Estimated by a model fitted to DFT

Fm-3m Pd(100) on Fd-3m LaPt2(111) / ML-r2SCAN+rVV10 / work of separation W_sep: 3.95 J/m^2
TaS₂(0001)/Pd(100) junction / ML-r2SCAN+rVV10 / work of separation W_sep: 2.02 J/m^2
Ta₅N₆(0001)/NdAlO₃(0001) junction / ML-r2SCAN+rVV10 (remark: this method failed a lab check: work of separation) / work of separation W_sep: 2.49 J/m^2
Mo(100)/NiGe(101) junction / ML-r2SCAN+rVV10 / work of separation W_sep: 4.27 J/m^2
K₂Te(110)/RbBr(100) junction / ML-r2SCAN+rVV10 / work of separation W_sep: 0.21 J/m^2
Ca₃GeO(110)/Pb₃O₄(110) junction / ML-r2SCAN+rVV10 / work of separation W_sep: 2.1 J/m^2
Bi₂O₃(010)/TiAl(101) interface / ML-r2SCAN+rVV10 (remark: this method failed a lab check: a work of adhesion's change between two substrates) / work of separation W_sep: 1.7 J/m^2
NdCd(110)/NdZn(100) junction / ML-r2SCAN+rVV10 / work of separation W_sep: 2.22 J/m^2
Fm-3m ScSb(100) on P63/mcm Zr5Si3(10-10) / ML-r2SCAN+rVV10 / work of separation W_sep: 2.29 J/m^2
Fm-3m HfN(100) on Fm-3m TbAs(100) / ML-r2SCAN+rVV10 / work of separation W_sep: 1.36 J/m^2
Pm-3m TmIn3(110) on Fm-3m CaTe(100) / ML-r2SCAN+rVV10 (remark: this method failed a lab check: work of separation) / work of separation W_sep: 0.73 J/m^2
LiTl(110)/Ag₂SO₄(011) junction / ML-r2SCAN+rVV10 (remark: this method failed a lab check: work of separation) / work of separation W_sep: 1.75 J/m^2
TiAlN₂(001) [rock salt (100)]/NbAs₂(201̄) junction / ML-r2SCAN+rVV10 / work of separation W_sep: 1.89 J/m^2
Sr₃SnO(110)/LaPd₃(111) junction / ML-r2SCAN+rVV10 / work of separation W_sep: 1.21 J/m^2
LaGa₂(101̄2)/CuAu₃(100) junction / ML-r2SCAN+rVV10 / work of separation W_sep: 2.8 J/m^2
P63/mmc Sr(0001) on I4/mmm Th2N2Te(102) / ML-r2SCAN+rVV10 (remark: this method failed a lab check: work of separation) / work of separation W_sep: 0.85 J/m^2
CoB(110)/NaCl(100) junction / ML-r2SCAN+rVV10 (remark: this method failed a lab check: work of separation) / work of separation W_sep: 0.76 J/m^2
P63/mmc Ti3Al(20-21) on R-3m Ba3V2O8(01-15) / ML-r2SCAN+rVV10 (remark: this method failed a lab check: work of separation) / work of separation W_sep: 2.11 J/m^2
Pm-3m TiRu(100) on C2/c SnNb2O6(001) / ML-r2SCAN+rVV10 (remark: this method failed a lab check: work of separation) / work of separation W_sep: 2.91 J/m^2
Ni(111) on HfSi2(101) (C49 structure) / ML-r2SCAN+rVV10 (remark: this method has passed no lab check, and failed one on pairs that react) / work of separation W_sep: 4.06 J/m^2
Al(111) on In2O3(01−12) (corundum structure) / ML-r2SCAN+rVV10 (remark: this method failed a lab check: a work of adhesion's change between two substrates) / work of separation W_sep: 2.09 J/m^2
PtGe(001)/HfH₂(101) junction / ML-r2SCAN+rVV10 / work of separation W_sep: 2.1 J/m^2
NbIr₃(110)/Cd(101̄0) junction / ML-r2SCAN+rVV10 / work of separation W_sep: 3.56 J/m^2
PtSi(101)/LaZn(110) junction / ML-r2SCAN+rVV10 / work of separation W_sep: 3.15 J/m^2